Surrogate-model predictions

ferroelectric orthorhombic hafnium oxide, complex formed by Hf-site Sc and Hf-site Mo
functional: surrogate HSE06
remark: shallow levels aren't counted
ε(0/-1) − Ev: 3.41 eV